In place of calculations or measurements, all entries below give a machine-learned model's estimate of what the named method would yield. Some random noise has been added.

The best-site segregation energy that surrogate r²SCAN assigns to Zn substituting for Si at the Si(100) face beneath a layer of Y2C (relaxed from COD 1531888) (remark: an idealized interface) is -1.3 eV.
In the case of a single Te atom replacing Si placed at the CuAl-on-Si(111) interface (remark: an idealized interface), the energy of segregation (dopant at the optimal interface site minus dopant in the semiconductor) from surrogate r²SCAN is -1.3 eV.
Surrogate r²SCAN puts the segregation energy for N on a host lattice site at an interface site in the Rh3Se8 (relaxed from COD 9008145)/Si(100) stack (remark: an idealized interface) at -2.4 eV.
The short answer is that the surrogate r²SCAN segregation energy (best interface site versus semiconductor bulk, negative values favour pile-up) for the Zn_i defect at the interface of Ge(100) with an overlayer of NiSi (remark: an idealized interface) is about -2.0 eV.
Going by surrogate r²SCAN, the solute segregation energy (energy with the dopant at its preferred interface site less that with it in the semiconductor) for interstitial Cl at the Ge(110) face beneath a layer of TaSi2 (CrSi2 type) (remark: an idealized interface) should be about -2.7 eV.
For the ErSi (CrB type)/Si(110) heterointerface hosting a single Ag interstitial (remark: an idealized interface), the surrogate r²SCAN segregation energy (minimum dopant energy over interface sites minus its energy within the semiconductor) is -1.4 eV.
Result for Sb occupying one Si site in the interfacial region of Cd/Si(110) (remark: an idealized interface), surrogate r²SCAN level, interfacial dopant segregation energy: -1.1 eV.
Next is Mg at a site normally held by Si at the interface of Si(100) with an overlayer of Ni3Sn4 (relaxed from COD 2106093) (remark: an idealized interface), where surrogate r²SCAN puts the interface segregation energy (lowest-energy interface site minus semiconductor bulk site) at -2.99 eV.
